Estimates, from a fitted model

Columns: ML-estimated band-gap energy [electron volts]; ML-estimated thermal conductivity [W/(m K)]; ML-estimated formation enthalpy [eV/atom]; ML-estimated atomic volume Ω [Å³]; ML-estimated Debye temperature [K]
Al4CdAs4S: 2.22 7.5 -0.65 23 330
CuCr0.98Ti1.02S4: 0.46 1.24 -1.05 17.3 364
V2Ge4Se6O21: 3.06 2.60 -1.43 13.6 357
Ca0.5Ba1.5InSbO6: 3.64 3.09 -2.52 13.9 465
CuBi0.25Ce0.75SCl2 (space group Cmcm): 1.90 0.75 -1.61 23 230
CsSn0.59Ge0.41Br3: 1.93 0.436 -1.33 38 138
orthorhombic NaInW0.3Te1.7O6 (space group Pnma, no. 62): 3.88 1.35 -1.59 14.5 293
K2Ag3Sb3O7: 2.70 1.09 -1.21 18.1 207
Na2CoGe2Se6: 1.77 1.02 -0.64 26 181
SrAg2Se2: 1.62 0.89 -1.00 24 202
Ba3HgTe4: 1.75 0.71 -1.54 38 151
cubic Cd0.97Zn0.03S (space group F-43m, no. 216): 2.43 9.1 -0.78 25 217
CdAg2Sb2S6: 1.79 0.50 -0.30 23 184
SmSr2InSe5 (space group Cmc21): 2.29 0.74 -1.79 28 220
Pr2Pt2O7: 1.52 4.98 -2.17 12.8 412
EuLiO8W2: 3.83 3.34 -2.68 12.3 350
La2Mn(SO)2: 2.06 2.33 -2.79 18.9 298
SiS2O6: 6.77 5.5 -1.77 13.5 389
Rb2AgAu0.65Sb0.35Br6: 1.49 0.410 -1.08 34 125
monoclinic Er0.9Ho0.1HSO5 (space group P2_1/c, no. 14): 6.82 1.76 -2.35 11.0 394
NaAlSnO4: 4.52 4.52 -2.51 11.9 502
Sr2CdCo2(SO)2: 1.34 2.23 -1.65 17.0 266
Na2PtI6: 1.30 0.77 -0.71 36 115
InP0.17As0.83: 0.52 10.3 -0.31 27 249